RhBiSe in P213, cubic, arsenic substitutional on selenium (As_Se), at the defect's most favorable μ limit
functional: ML-r2SCAN with HSE06 band edges
remark: further charges may be stable
defect formation enthalpy with the Fermi energy at midgap: 0.64 eV

CdS/Ge heterostructure on a (001) In0.25Ga0.75As substrate
functional: ML-HSE06+SOC
remark: this method failed a lab check
CBO (Ge relative to CdS): 0.29 eV

Zn2PbO4 in Imma, orthorhombic, temperature: 300
functional: ML-r2SCAN
isotopically pure average lattice thermal conductivity at 300 K (r2SCAN, BTE): 9.0 W m-1 K-1

TaNb3 in Fm-3m, cubic, (331) surface plane
functional: ML-r2SCAN+rVV10
surface energy per unit area: 2.82 J/m2

Mg14ScY in F-43m, cubic
functional: ML-r2SCAN
modulus of rigidity: 21.4 GPa

amorphous In40Ge24Se36
functional: ML-r2SCAN+rVV10
remark: a learned potential made the glass
mass density (ρ): 5.74 g/cm^3

Fe2SiO4 in C2/c, monoclinic
functional: ML-r2SCAN+U and HSE06
clamped-ion dielectric permittivity ε(∞): 3.67

Y3Pt on amorphous HfO2 with 4.5 O/nm² between them
functional: ML-r2SCAN
remark: a learned potential made the glass; this method failed a lab check
effective work function of the metal on the dielectric: 3.34 eV

Ag0.5K0.5TaO3/NaNbO3 heterostructure on a (001) SrZr0.5Ti0.5O3 substrate
functional: an ML model of a dielectric-dependent hybrid+SOC
remark: this method failed a lab check
VBO (K0.5Ag0.5TaO3 relative to NaNbO3): 0.03 eV

CuCoAl2Si2 in R-3m, rhombohedral
functional: ML-r2SCAN
unscreened plasma frequency: 5.63 eV

Zr5MgSb3 in P63/mcm, hexagonal
functional: ML-r2SCAN
bulk modulus K: 111 GPa

Pm2Cu in P4/mmm, (103) surface
functional: ML-r2SCAN
electron work function: 3.09 eV

Pb4TeSe3 in Cmmm, orthorhombic
functional: ML-r2SCAN+rVV10
remark: without LO-TO splitting
top zone-centre optical mode: 129 cm^-1

amorphous Be0.5Pr0.5O1.07N0.12 on GaN
functional: ML-r2SCAN with hybrid band edges
remark: a learned potential made the glass; this method failed a lab check; 4f levels left out
CBO (Be0.5Pr0.5O1.07N0.12 relative to GaN): 1.57 eV

C8H12O2 in P-1, triclinic, oxygen vacancy (V_O)
functional: ML-DD-RSH-CAM
remark: further charges may be stable
charge-state transition level (0/+1) referenced to the VBM: 2.60 eV

WVScO7 in P21/c, monoclinic
functional: ML-r2SCAN
effective mass of holes: 8.8 m_e

a-Co0.36Zr0.2Fe0.17B0.27
functional: ML-r2SCAN
remark: a learned potential made the glass; the modulus is about 15% above a fully relaxed glass's
Young's modulus of elasticity: 166 GPa

TaCo2Rh in P4/mmm
functional: ML-r2SCAN
remark: without LO-TO splitting
top zone-centre optical mode: 262 cm^-1

Fm-3m BaS(100) on C2/m Al2O3(100)
functional: ML-r2SCAN+rVV10
remark: this method failed a lab check
work of separation: 0.45 J/m2

Hg0.1875Zn0.25Cd0.4375Mg0.125Te/CdTe heterostructure on a (001) CdTe substrate
functional: ML-HSE06+SOC
remark: this method failed a lab check
CBO (CdTe relative to Hg0.1875Zn0.25Cd0.4375Mg0.125Te): 0.07 eV

Ru2Ni8Si3 in Pnma, orthorhombic
functional: ML-PBEsol
bulk resistivity at room temperature: 60 μΩ·cm

BeS in Pm-3n
functional: ML-HSE06
predicted E_gap: 3.89 eV

U5Rb4O15 in P4/mmm, tetragonal, carbon substitutional on oxygen (C_O)
functional: ML-HSE06
remark: further charges may be stable
charge-state transition level (0/+1) referenced to the VBM: 1.49 eV

Cu12Ga16Zn3TaBa8 in F-43m, cubic
functional: ML-r2SCAN
unscreened plasma frequency: 2.47 eV